Machine-learning estimates for real and hypothetical materials (not simulated directly):

* ZnO (10-10) contacted by PdIn: ML-r²SCAN with HSE06 band edges (remark: this method failed a lab check) barrier height ΦBn 0.10 eV
* RhPtFe2Mn2 in Pmm2, No. 25: ML-r2SCAN meta-GGA elastic shear modulus 69 GPa
* V3Co4TeMo2O20 in P212121, No. 19, Vac_O defect, in the growth that favours it most: ML-r²SCAN+rVV10 with HSE06 band edges (remark: further charges may be stable) defect formation energy E^f for a mid-gap Fermi level 1.55 eV
* CrYTeO6 in P-31c, No. 163, tellurium diffusion via vacancies, ion charge: 3, path: the easiest: ML-r²SCAN+U on a learned potential's paths Em 3.00 eV
* amorphous As85Al15 oxynitride with 29% N: ML-r2SCAN meta-GGA (remark: a learned potential made the glass) formation energy per atom (ΔEf) -1.53 eV per atom
* Zr3Zn8Ni4Ru3 in P-6m2, (10-12) surface: ML-r2SCAN meta-GGA surface energy γ 1.77 J m⁻²
* Au2Ca2P in Cmmm, No. 65: ML-r²SCAN+rVV10 plasma frequency ωp 4.45 eV
* CuPt6Ni8 in P-1, No. 2, (201) facet: ML-r2SCAN meta-GGA surface energy γ 1.80 J m⁻²
* Mg2TiO4 (magnesium orthotitanate) in Fd-3m, No. 227, Fe_Ti defect: ML-r²SCAN with HSE06 band edges (remark: further charges may be stable) ε(0/−) − Ev 2.86 eV
* Cu3Tm2CsSe5 in Cmcm, No. 63, N_Se defect: ML-r²SCAN with HSE06 band edges (remark: further charges may be stable; 4f levels left out) ε(0/−) − Ev 0.08 eV
* junction between La0.5Bi0.5Al0.25Sc0.75O3 and KTaO3 on Na0.5Ag0.5TaO3(001): an ML model of a dielectric-dependent hybrid with spin–orbit coupling (remark: this method failed a lab check) conduction band offset ΔEc (positive if lower in the first layer) -0.98 eV
* amorphous Fe0.08Si0.73B0.15C0.04 (2.080 g/cc): ML-r2SCAN meta-GGA (remark: a learned potential made the glass) static relative permittivity 18.6
* ZnRh4La2As3 in P-4m2, No. 115: ML-r2SCAN meta-GGA estimated energy gap 0.00 eV
* Ni4B3 on AlP(110): ML-r²SCAN with HSE06 band edges (remark: this method failed a lab check) barrier height ΦBn 0.68 eV
* Tm2(Mn2O4)3·6H2O in P-1, No. 2, (110) facet, from the bulk band edges: ML-HSE06 hybrid DFT (remark: 4f levels left out) VBM depth below vacuum 6.35 eV
* amorphous Si73Al27 oxynitride with 25% N: ML-r²SCAN with HSE06's shift (remark: a learned potential made the glass; this method failed a lab check) estimated E_Tauc 5.73 eV